* H20N6O2Se24 (No. 2): ML-r2SCAN+rVV10 hydrostatic bulk modulus 14 GPa
* P-3m1 CaCd2Sb2(10-11)/I-42d CuInSe2(101) heterojunction: ML-r2SCAN+rVV10 with HSE06 band edges conduction offset (film less substrate) 0.71 eV
* Cs2MgS2 (No. 12): ML-r2SCAN + SOC r2SCAN gap with the coupling 3.08 eV
* CuGe2Pd (No. 174): ML-r2SCAN wavelength (dip in reflectance) 559 nm
* AgSrZn2 (No. 31): ML-r2SCAN interband ε2 (1.25 eV) 24.3
* LiS2Si (No. 13): ML-r2SCAN + SOC valence spin splitting 0.00 meV
* Al16HfPdPt7Zr7 (No. 146): ML-r2SCAN cohesive energy with spin-orbit coupling 5.44 eV/atom
* CsH8Os (No. 129): ML-r2SCAN shifted to the HSE06 gap birefringence at long wavelengths 0.0231